Estimates, from a fitted model

For each compound: ML-estimated elastic constant C44 [GPa]; ML-estimated bulk modulus [GPa]; ML-estimated melting point T_m [K]
TaTmV, 27, 97, 1700
PRh, 90, 192, 1500
Te0.99V0.01, 30, 19.1, 700
CdCu, 61, 95, 1000
K5Dy6PdBr6Cl21, 6.6, 16.2, 790
BaMnCrHF8, 23, 51, 960
Mn1.99Sn2.01, 42, 62, 1100
CoPb, 56, 103, 1100